Approximate values from a learned model for known or invented materials

MnCu<sub>5</sub>Al<sub>6</sub> (No. 71)
functional: ML-DFT-r2SCAN
resistivity ρ at 300 K: 12.0 μΩ·cm

Nb (No. 194), (20-21) face
functional: ML-DFT-r2SCAN
WF: 3.89 eV

Sc<sub>5</sub>Sb<sub>3</sub>P (No. 193)
functional: ML-DFT-r2SCAN
remark: without LO-TO splitting
highest optical phonon frequency at Γ: 361 cm-1

Ba<sub>3</sub>Zr on top of a-HfSiO<sub>4</sub>
functional: ML-DFT-r2SCAN
remark: a learned potential made the glass; this method failed a lab check
WF_eff: 3.61 eV

Cr<sub>4</sub>CP<sub>2</sub> (No. 189)
functional: ML-DFT-r2SCAN
bare plasma frequency ω<sub>pl</sub>: 1.94 eV

Ba<sub>3</sub>Sr<sub>9</sub>Y<sub>4</sub>Ti<sub>12</sub> (No. 166), (10-14) face
functional: ML-DFT-r2SCAN
surface energy σ: 0.55 J/m²

amorphous Y61Bi39 oxynitride with 14% N
functional: ML-r²SCAN+rVV10
remark: a learned potential made the glass
Young modulus: 75 GPa

Cs3Th9Ti4N15 (P63mc)
functional: ML-DFT-r2SCAN
mean linear CTE at 300 K: 7.8 ppm/K

Cd<sub>2</sub>ScSbO<sub>6</sub> (No. 14), (010) face
functional: ML-DFT-r2SCAN
surface energy σ: 1.38 J/m²

a-Te-As-Se (32 at.% As and 19 at.% Se, balance Te)
functional: ML-r²SCAN+rVV10
remark: a learned potential made the glass
mass density: 5.20 g cm⁻³

amorphous silicon strontium tantalum oxide (Si<sub>0.78</sub>Sr<sub>0.18</sub>Ta<sub>0.04</sub>O<sub>1.84</sub>)
functional: an ML model of a learned potential
mass density: 2.87 g cm⁻³

P63/m PrBr3(10-11) on R-3m PtCoO2(11-20)
functional: ML-r²SCAN+rVV10
remark: this method failed a lab check
interfacial work of separation: 0.82 J/m²

C<sub>21</sub>H<sub>18</sub>O<sub>7</sub> (No. 1)
functional: ML-DFT-HSE06
ΔE<sub>f</sub>: -0.26 eV/atom

BSF (No. 38)
functional: ML-r²SCAN+rVV10
remark: without LO-TO splitting
highest optical phonon frequency at Γ: 1225 cm-1

a-SiSrYON (19.6 at.% Si, 16.7 at.% Sr, 5.4 at.% Y, 46.6 at.% O and 11.7 at.% N)
functional: ML-DFT-r2SCAN
remark: a learned potential made the glass
predicted energy gap including band tails: 3.28 eV

Ti-B-Si-Zr metallic glass (22 at.% B, 17 at.% Si and 11 at.% Zr, balance Ti)
functional: ML-DFT-r2SCAN
remark: a learned potential made the glass
formation energy per atom (E<sub>form</sub>): -0.43 eV/atom